ML-r2SCAN+rVV10 gives trigonal SrMg2BiSb (space group P3m1) (remark: without LO-TO splitting) a highest Γ-point phonon frequency of 238 1/cm.
ML-HSE06+SOC gives Al0.125Ga0.875Sb/Al0.125Ga0.875As0.375Sb0.625 on In0.375Al0.625As(001) (remark: this method failed a lab check) an Ev(first layer) - Ev(second layer) of 0.34 eV.
ML-r²SCAN predicts that amorphous NiYMo (atomic ratio Ni:Y:Mo = 87:10:3) (remark: a learned potential made the glass) has an energy of formation of -0.02 eV atom⁻¹.
ML-r2SCAN+rVV10 gives amorphous Co86Sc14 oxide (remark: a learned potential made the glass) an energy of formation of -1.93 eV atom⁻¹.